{"compound": "Sr2AgSn8", "space_group": "P4/mmm", "method": "ML-DFT (r2SCAN)", "ε2 at 633 nm": 18}
{"compound": "YSb4Al8", "space_group": "I4/mmm, tetragonal", "method": "ML-DFT (r2SCAN)", "ε2 at 633 nm": 31}
{"compound": "Co7Ni5Pt9Rh3Au6", "space_group": "P4mm", "method": "ML-DFT (r2SCAN)", "ε2 at 633 nm": 23}
{"compound": "HfTa3Zn2C2", "space_group": "Cmmm", "method": "ML-DFT (r2SCAN)", "ε2 at 633 nm": 21}